Surrogate-model predictions

Formula  Method  Remark  Work of separation [J/m²]
Ni(001)/rhombohedral trifluoride-structured AlF3(01−12)  estimated r²SCAN+rVV10  this method failed a lab check: a work of adhesion's change between two substrates  0.5
film of Mo(100) on Cu2SnTe3(010)  estimated r²SCAN+rVV10  -  2.7
Ni(111)/rock salt-structured MgO(110)  estimated r²SCAN+rVV10  this method failed a lab check: a work of adhesion's change between two substrates  1.9
film of body-centered cubic W(110) on LiPd(10-10)  estimated r²SCAN+rVV10  -  4
film of ZrSi2(001) on BaSb2O6(11-20)  estimated r²SCAN+rVV10  this method failed a lab check: work of separation  2.7
Y(0001)/lithium metasilicate-structured Li2SiO3(100)  estimated r²SCAN+rVV10  this method failed a lab check: a work of adhesion's change between two substrates  0.7
film of LaH2(110) on TbNiSb(110)  estimated r²SCAN+rVV10  this method failed a lab check: work of separation  1.6
R-3 Pd20Te7(01-12) on Fm-3m RbF(100)  estimated r²SCAN+rVV10  this method failed a lab check: work of separation  0.4
film of In(101) on Rh(100)  estimated r²SCAN+rVV10  -  3.6
film of hexagonal MoTe2(0001) on ZnV2O6(001)  estimated r²SCAN+rVV10  -  0.2
film of PdTe(10-11) on Ga(001)  estimated r²SCAN+rVV10  -  1.5
film of CoAl(100) on GeSe(001)  estimated r²SCAN+rVV10  this method failed a lab check: work of separation  3.3